LiNiCrF6 (space group No. 163); ML-r²SCAN+U and HSE06; total (electronic + ionic) dielectric constant 5.52
La2GeMoO8 (space group No. 82); ML-r2SCAN; total (electronic + ionic) dielectric constant 17.0
AgInCr4Se8 (space group No. 216); ML-r2SCAN; total (electronic + ionic) dielectric constant 13.3
Y2MnO5 (space group No. 12); ML-r2SCAN; total (electronic + ionic) dielectric constant 14.5
GaTaO4 (space group I41/a); ML-r2SCAN; total (electronic + ionic) dielectric constant 27.3
Ca(SCN)2 (space group No. 15); ML-r2SCAN; total (electronic + ionic) dielectric constant 7.9
SrLaScZrO6 (space group P21/m); ML-LDA; total (electronic + ionic) dielectric constant 32.0
K7Ba2Ho7Sb2S19 (space group No. 2); ML-r²SCAN+rVV10 and HSE06; total (electronic + ionic) dielectric constant 15.9
CaMgBe4P4 (space group No. 119); ML-r2SCAN; total (electronic + ionic) dielectric constant 17.4
CaTiAl2Cl8F8 (space group No. 2); ML-r²SCAN and HSE06; total (electronic + ionic) dielectric constant 6.55
Th3Mg3Ge3N10 (space group No. 166); ML-r²SCAN and r²SCAN+rVV10; total (electronic + ionic) dielectric constant 26.4
MgCd2O3 (space group No. 9); ML-r2SCAN; total (electronic + ionic) dielectric constant 8.8
Ca2CuTeO6 (space group No. 14); ML-r²SCAN+U and HSE06; total (electronic + ionic) dielectric constant 13.4
Sr2Hf6O11N2 (space group No. 8); ML-r²SCANh; total (electronic + ionic) dielectric constant 17.9
ZrScNbCo4Sb4O (space group P1); ML-r²SCANh; total (electronic + ionic) dielectric constant 26.9
Y2NiO4 (space group No. 138); ML-PBEsol+U; total (electronic + ionic) dielectric constant 18.3
Lu3In5Se12 (space group No. 230); ML-r2SCAN; total (electronic + ionic) dielectric constant 18.7
Rb2K3IO6 (space group No. 12); ML-r²SCAN+U and HSE06; total (electronic + ionic) dielectric constant 8.1
Al2MoF9 (space group P-3m1); ML-r²SCAN+U and HSE06; total (electronic + ionic) dielectric constant 4.50
P13H14Cl2MnO2 (space group No. 44); ML-r²SCAN+rVV10 and HSE06; total (electronic + ionic) dielectric constant 4.94
SrPdOF4 (space group Pbcm); ML-r²SCAN+U and HSE06; total (electronic + ionic) dielectric constant 7.5
KNaTiS3 (space group No. 115); ML-r²SCAN and r²SCAN+rVV10; total (electronic + ionic) dielectric constant 10.5
Ga7AlP8 (space group F-43m); ML-r²SCAN and r²SCAN+rVV10; total (electronic + ionic) dielectric constant 11.0
Li4Fe3Cr3V2O16 (space group No. 2); ML-PBEsol+U; total (electronic + ionic) dielectric constant 18.2
Li2YNpO6 (space group R-3); ML-r2SCAN; total (electronic + ionic) dielectric constant 18.3
Ho5Si2HS4O7 (space group No. 154); ML-r2SCAN; total (electronic + ionic) dielectric constant 16.0
Ca23InPaW7O48 (space group P-1); ML-r²SCAN and HSE06; total (electronic + ionic) dielectric constant 24.4
Zn5I2O12 (space group No. 149); ML-r2SCAN; total (electronic + ionic) dielectric constant 13.5
ordered GeTe0.75Se0.25 (space group No. 160); ML-HSEsol; total (electronic + ionic) dielectric constant 91
Ba2BeWO6 (space group No. 148); ML-r2SCAN; total (electronic + ionic) dielectric constant 27.1
Ba3SnO5 (space group No. 130); ML-r2SCAN; total (electronic + ionic) dielectric constant 19.7
CaSbO2Cl (space group No. 11); ML-r2SCAN; total (electronic + ionic) dielectric constant 11.2